Surrogate-model predictions

Task: estimate the ML-predicted HSE06 result for O on the N site beside F on the O site in Si2N2O in Cmc21 (remark: shallow levels aren't counted).
Answer: +2/0 ionization level above the VBM 2.69 eV

Task: estimate the ML-estimated HSE06 result for the +3 state of Co_int in GaAs in F-43m (zinc-blende).
Answer: rate-limiting migration barrier 1.2 eV